Predictions of a model fitted to DFT for materials that may not exist

Crystal & Space group & Method & Remark & Result \\
\hline
PdSn on β-Ga2O3(100) & - & ML-r²SCAN with HSE06 band edges & this method failed a lab check & Schottky barrier to the conduction band 0.57 eV \\
a-HfO$_2$ with an IrCr overlayer & - & ML-r2SCAN & a learned potential made the glass; this method failed a lab check & effective work function 4.35 eV \\
LiAgSe & Pnma & ML-HSE06 & - & clamped-ion dielectric permittivity ε(∞) 6.52 \\
cubic LaN (100)/6H SiC (10$\bar{1}$0) interface & - & ML-r²SCAN+rVV10 with HSE06 band edges & - & valence band lineup (film measured from the substrate) 0.55 eV \\